ML estimates for materials that may not exist

Compound  Space group  System  Functional  Remark  Result
GaAs/Al0.625Ga0.375As0.1875P0.8125 heterostructure, pseudomorphic on InP(001)  -  -  ML-HSE06 with spin–orbit coupling  this method failed a lab check  conduction band lineup (second layer measured from the first layer) 0.18 eV
amorphous W3Fe2 alloy  -  -  ML-DFT-r2SCAN  a learned potential made the glass; the modulus is about 15% above a fully relaxed glass's  Young's modulus (Y) 194 GPa
MgAs2  Pna21  -  ML-DFT-r2SCAN  -  conduction-band effective mass 0.51 m_e
Mn22Si3C3 (110) surface  Pm-3m, cubic  -  ML-DFT-PBEsol  -  electron work function 4.38 eV
Li2HgSeI2 (100) surface  Cmc2_1, orthorhombic  -  ML-r2SCAN+rVV10  -  surface energy γ 0.21 J m-2
trigonal BaZnO2(10-10) covered by tetragonal ZrO2(101)  -  -  ML-r2SCAN+rVV10  this method failed a lab check  work per unit area to separate the interface into two free surfaces 1.66 J m-2
4H-SiC(000-1)/NiP interface  -  -  ML-DFT-r2SCAN  -  γ_int 1.57 J m-2
In0.5625Al0.0625Ga0.375As/Si heterostructure, pseudomorphic on GaAs(001)  -  -  ML-HSE06 with spin–orbit coupling  this method failed a lab check  valence band lineup (first layer measured from the second layer) 0.28 eV
PbCl2-type calcium fluoride  -  Li_Ca center, under the most favorable growth conditions for the defect  ML-r2SCAN with HSE06 band edges  further charges may be stable  formation energy with the Fermi level at midgap -1.74 eV
SrZnAsF  P4/nmm, tetragonal  pair of Sr_Zn and Zn_Sr antisite defects, charge: 0  ML-DFT-r2SCAN  -  total energy change on exchanging the positions of two nearby atoms 5.39 eV
Zr3As2P (110) surface  Immm, orthorhombic  -  ML-DFT-r2SCAN  -  electron work function 3.67 eV
VIr  Pmma  -  ML-DFT-r2SCAN  -  ρ(300 K) 30.6 μΩ cm
a-Al–B–O–N (24.3 at.% Al, 17.6 at.% B, 48.8 at.% O and 9.3 at.% N)  -  -  ML-r2SCAN+rVV10  a learned potential made the glass  energy of formation ΔEf -2.61 eV/atom
vanadium (V)  Im-3m, cubic  Si as a dilute alloying solute  ML-DFT-r2SCAN  -  enthalpy of solution from the pure element -1.56 eV
La2Ru2Ga (001) surface  Cmce, orthorhombic  -  ML-DFT-r2SCAN  -  surface energy γ 1.07 J m-2
amorphous Ga64Cu24Ir7Co5  -  -  ML-DFT-r2SCAN  a learned potential made the glass  energy of formation ΔEf -0.03 eV/atom
Ti2Zr3N4 (100) surface  C2/m, monoclinic  -  ML-DFT-r2SCAN  -  electron work function 3.87 eV
Ba2CuO2Cl (0001) surface  R-3m, rhombohedral  -  ML-r2SCAN+rVV10  -  surface energy γ 0.60 J m-2
In0.5Ga0.5As0.0625Sb0.9375/Al0.4375Ga0.5625As heterostructure, pseudomorphic on AlP(001)  -  -  ML-HSE06 with spin–orbit coupling  this method failed a lab check  valence band lineup (first layer measured from the second layer) 1.56 eV
Al0.5625Ga0.4375P/In0.25Al0.6875Ga0.0625P heterostructure, pseudomorphic on GaAs(001)  -  -  ML-HSE06 with spin–orbit coupling  this method failed a lab check  valence band lineup (first layer measured from the second layer) 0.16 eV
Pm-3n Nb3Ge(100) on R-3m PtCoO2(0001)  -  -  ML-r2SCAN+rVV10  this method failed a lab check  work per unit area to separate the interface into two free surfaces 6.16 J m-2
C4H6CuN3  I-42d, tetragonal  V_Cu center  ML-r2SCAN with HSE06 band edges  further charges may be stable  (-/0) level relative to the valence band maximum 1.41 eV
Ag4(SO4)Te  P4/mmm, tetragonal  -  ML-r2SCAN+rVV10  -  modulus of elasticity in shear 17.6 GPa
amorphous FeMoMgB alloy (atomic ratio Fe:Mo:Mg:B = 71:12:8:9)  -  -  ML-DFT-r2SCAN  a learned potential made the glass  energy of formation ΔEf 0.17 eV/atom